# Output of a DFT surrogate for materials that may not exist (not first-principles results)

We ran ML-r2SCAN+rVV10 on YAl3(BO3)4 [R32] and found that its valence-band hole effective mass is 7.9 m_e. When trigonal YLiTeS [P3m1] is calculated with ML-r2SCAN+rVV10, the valence-band hole effective mass is 0.69 m_e. We ran ML-r2SCAN+rVV10 on monoclinic C12H7N3OS [Cc] and found that its valence-band hole effective mass is 7.1 m_e. We ran ML-DFT (r2SCAN) on trigonal TlLiGeF6 [P312] and found that its valence-band hole effective mass is 1.47 m_e. We ran ML-r2SCAN+rVV10 on rhombohedral Cd3Ag2Br8 [R-3m] and found that its valence-band hole effective mass is 2.35 m_e. We ran ML-DFT (r2SCAN) on monoclinic MoRb2O3S [C2/m] and found that its valence-band hole effective mass is 5.5 m_e. We ran ML-DFT (r2SCAN) on orthorhombic CoK2S2 [Ibam] and found that its valence-band hole effective mass is 5.6 m_e. We ran ML-r2SCAN+rVV10 on monoclinic zinc hexafluorostannate [C2/m] and found that its valence-band hole effective mass is 2.37 m_e. When triclinic CoWFe2Ba4O12 [P-1] is calculated with ML-r2SCAN+U, the valence-band hole effective mass is 1.57 m_e. When trigonal Hf16SiGe7N32 [P-3m1] is calculated with ML-r2SCAN, averaged at 300 K, over all directions, the avg. m_h* is 1.26 m_e. When monoclinic ZnCu3O4 [Cm] is calculated with ML-DFT (r2SCAN), the valence-band hole effective mass is 2.42 m_e. We ran ML-DFT (r2SCAN) on rhombohedral IrCuS2 [R3m] and found that its valence-band hole effective mass is 0.98 m_e. We ran ML-DFT (r2SCAN) on BaCd(NO2)4·H2O [P21/c] and found that its valence-band hole effective mass is 6.9 m_e. We ran ML-HSE06 with spin-orbit coupling where it matters, averaged at 300 K, over all directions on K3Rb3ZnCd2Te6 [P21] and found that its avg. m_h* at the HSE06 level is 1.31 m_e. When orthorhombic CdCa3Ba4Sb6 [Pca21] is calculated with ML-r2SCAN+rVV10, the valence-band hole effective mass is 0.59 m_e. We ran ML-DFT (r2SCAN) on orthorhombic ZrBa7N6 [Pbcn] and found that its valence-band hole effective mass is 3.8 m_e. We ran ML-r2SCAN+rVV10 on monoclinic C6H9NO5S [P21] and found that its valence-band hole effective mass is 8.7 m_e. When Sr2SiO4 [Imma] is calculated with ML-DFT (r2SCAN), the valence-band hole effective mass is 2.50 m_e. We ran ML-HSE06 with spin-orbit coupling where it matters, averaged at 300 K, over all directions on trigonal Bi2Ca2Te5 [P-3m1] and found that its avg. m_h* at the HSE06 level is 0.45 m_e. When monoclinic K3Bi2As3O12 [C2/c] is calculated with ML-DFT (r2SCAN), the valence-band hole effective mass is 5.1 m_e. We ran ML-r2SCAN+U on monoclinic CrHfO4 [P2/c] and found that its valence-band hole effective mass is 3.7 m_e. When triclinic OsNi21O22 [P-1] is calculated with ML-r2SCAN+U+rVV10, the valence-band hole effective mass is 5.9 m_e. When C24H26N4Ni2O16 [P-1] is calculated with ML-r2SCAN+rVV10, the valence-band hole effective mass is 14.5 m_e. When triclinic OsKH2Br8 [P-1] is calculated with ML-r2SCAN+rVV10, the valence-band hole effective mass is 3.15 m_e. When monoclinic Cr3CuCa2O8 [Cm] is calculated with ML-DFT (r2SCAN), the valence-band hole effective mass is 6.3 m_e. We ran ML-r2SCAN+rVV10 on orthorhombic HgLi2SI2 [Cmc21] and found that its valence-band hole effective mass is 2.35 m_e. We ran ML-r2SCAN+rVV10 on monoclinic caesium cadmium triiodide [C2/m] and found that its valence-band hole effective mass is 1.59 m_e. We ran ML-DFT (r2SCAN) on orthorhombic Ni3Ti3Ca4Sr2S15 [Cmc21] and found that its valence-band hole effective mass is 3.17 m_e. We ran ML-r2SCAN+U+rVV10 on NiF2·2H2O [C2/m] and found that its valence-band hole effective mass is 4.4 m_e. We ran ML-r2SCAN+rVV10 on MgCd2Te2S [P2] and found that its valence-band hole effective mass is 0.78 m_e. We ran ML-DFT (r2SCAN) on rhombohedral MgYKSeS2 [R3m] and found that its valence-band hole effective mass is 1.00 m_e. When cubic PuVBa2O6 [Fm-3m] is calculated with ML-r2SCAN+U, the valence-band hole effective mass is 3.4 m_e.